Rb0.95Cs0.05CaF3: ML-estimated modulus of compression = 56 GPa
In what follows, the ML-estimated bulk modulus K of dinickel nitride (Ni2N) is taken as 193 GPa.
Re: ML-estimated volume modulus of Cd2CrReO6
It's 188 gigapascals.
Right, the ML-estimated incompressibility of V2AgS3 is 74 GPa.
In Cs2Li3ScF8, ML-estimated incompressibility is 34 GPa.
Bear in mind that LaCuSb has an ML-estimated bulk modulus of 68 GPa.
The standard ML-estimated bulk modulus B of As2Ca is 50 GPa.
Right, the ML-estimated incompressibility of As0.9P0.1 is 67 GPa.